Crystal & Space group & System & Method & Result \\
\hline
trigonal Mn2PdCuN(0001) surface & P3m1, no. 156 & - & an ML model of the study of adsorption in HSE06 (starting from r²SCAN's structures) & F adsorption energy (HSE06) 0.02 eV \\
tetragonal LiGdTe2(110) surface & P-42_1m, no. 113 & - & ML-RPBE & RPBE ΔE_ads(*C) 4.59 eV \\
tetragonal Mg2NbAgSb2(100) surface & P-4m2, no. 115 & - & ML-RPBE & RPBE ΔE_ads(*S) -1.88 eV \\
trigonal La2Hf3N4(0001) surface & P-3m1, no. 164 & - & an ML model of the study of adsorption in HSE06+D4 (starting from r²SCAN's structures) & O* adsorption energy ΔE_ads (hybrid DFT, HSE06+D4) -2.78 eV \\
monoclinic SrV2InMoO12(211) surface & P2/c, no. 13 & - & an ML model of the study of adsorption in HSE06+D4 (starting from r²SCAN's structures) & S* adsorption energy ΔE_ads (hybrid DFT, HSE06+D4) 0.17 eV \\
monoclinic Ba2InTaO6(001) surface & P2_1/c, no. 14 & - & an ML model of the study of adsorption in HSE06 (starting from r²SCAN's structures) & H adsorption energy (HSE06) 0.04 eV \\
trigonal Sn5As6(0001) surface & P-3m1, no. 164 & - & ML-RPBE & RPBE ΔE_ads(*Cl) 0.42 eV \\
rhombohedral YHfN2(10-14) surface & R-3m, no. 166 & - & ML-RPBE & *OH adsorption energy ΔE from RPBE -1.50 eV \\
rhombohedral ZnSnSb2(02-21) surface & R3m, no. 160 & - & ML-r2SCAN meta-GGA & r²SCAN adsorption energy of CO -0.52 eV \\
orthorhombic MgAl2SiP4(110) surface & Pmn2_1, no. 31 & - & ML-r2SCAN meta-GGA & DFT-r2SCAN adsorption energy of atomic nitrogen 0.57 eV \\
orthorhombic K2LiAlAs2(130) surface & Ibam, no. 72 & - & an ML model of the study of adsorption in HSE06+D4 (starting from r²SCAN+rVV10's structures) & C* adsorption energy ΔE_ads (hybrid DFT, HSE06+D4) 4.53 eV \\
MgSn5 & Cmmm & (131) surface & ML-r2SCAN meta-GGA & r²SCAN adsorption energy of CO -0.43 eV \\